Machine-learning estimates, not calculations

Crystal  Theory  Remark  Work of separation W_sep [J/m²]
P63/mmc Ti2AlC(0001) on Pa-3 PdSb2(111)  ML-estimated r2SCAN+rVV10  -  3.4
S-terminated Ti₂SC(0001)–scandium(0001) interface  ML-estimated r2SCAN+rVV10  this method has passed no lab check, and failed one on pairs that react  3.8
P6₃22 nickel nitride (112̄1)/P4/mmm TaRu(111)  ML-estimated r2SCAN+rVV10  -  4.6
Pm3̄m Sc₃InN(110)/I4̄2d silver aluminum telluride (101)  ML-estimated r2SCAN+rVV10  this method failed a lab check: work of separation  1.8
P6₃/mmc zinc(0001)/P6₃/mmc Pm(0001)  ML-estimated r2SCAN+rVV10  -  2.2
Fm3̄m sodium telluride (110)/F4̄3m silicon carbide (110)  ML-estimated r2SCAN+rVV10  -  0.8
Fm-3m Rh(100) on P42/nmc ZrO2(101)  ML-estimated r2SCAN+rVV10  this method failed a lab check: work of separation  1.6
Im3̄m tantalum(110)/P6/mmm hafnium diboride (101̄1)  ML-estimated r2SCAN+rVV10  -  4.5